Machine-learning estimates, not calculations

Calculations on Ce (001) on Nb<sub>2</sub>O<sub>5</sub> (110) with ML-predicted r²SCAN+rVV10 (remark: this method failed a lab check: a work of adhesion's change between two substrates) yield a separation work of 3.05 J/m². With ML-predicted r²SCAN+rVV10, we obtain for Sc<sub>2</sub>S<sub>3</sub> (001) on a CaZn<sub>2</sub>P<sub>2</sub> (10-11) substrate an ideal work of separation (W<sub>sep</sub>) of 0.69 J/m². Calculations on I-43d Y2C3(110) on I-42m Zr3GeO8(101) with ML-predicted r²SCAN+rVV10 (remark: this method failed a lab check: work of separation) yield an ideal work of separation (W<sub>sep</sub>) of 2.35 J/m². Calculations on Fm-3m HgPo(110) on C2221 Y3TaO7(100) with ML-predicted r²SCAN+rVV10 (remark: this method failed a lab check: work of separation) yield an ideal work of separation (W<sub>sep</sub>) of 0.69 J/m².